formula & method & remark & gravimetric density [g/cc] \\
\hline
amorphous Ta75Ge15Al10 oxide & ML-r2SCAN+rVV10 & a learned potential made the glass & 6.69 \\
amorphous As40Al39Mo21 oxide & ML-r2SCAN+rVV10 & a learned potential made the glass & 3.89 \\
amorphous Al25.2Y7.8Ti5.8O61.2 & ML-r2SCAN+rVV10 & a learned potential made the glass & 3.78 \\
amorphous FeNiB (atomic ratio Fe:Ni:B = 37:25:38) & ML-DFT-r2SCAN & a learned potential made the glass & 7.27 \\
amorphous In73Co15Mg12 oxide & ML-r2SCAN+rVV10 & a learned potential made the glass & 6.40 \\
amorphous Nb25.4B4.5O70.1 & ML-r2SCAN+rVV10 & a learned potential made the glass & 3.91 \\
amorphous Hf31.4Ta1.7O66.9 & ML-r2SCAN+rVV10 & a learned potential made the glass & 9.48 \\
amorphous Hf20.1Zr12.1La1.3O66.4 & ML-r2SCAN+rVV10 & a learned potential made the glass & 7.92 \\
amorphous MoYSi (atomic ratio Mo:Y:Si = 61:33:6) & ML-DFT-r2SCAN & a learned potential made the glass & 7.14 \\
amorphous YTeSe (atomic ratio Y:Te:Se = 28:24:48) & ML-r2SCAN+rVV10 & a learned potential made the glass & 5.26 \\
amorphous Co88Y8Hf4 & ML-DFT-r2SCAN & a learned potential made the glass & 8.65 \\
amorphous GeSbS (atomic ratio Ge:Sb:S = 24:27:49) & ML-r2SCAN+rVV10 & a learned potential made the glass & 4.06 \\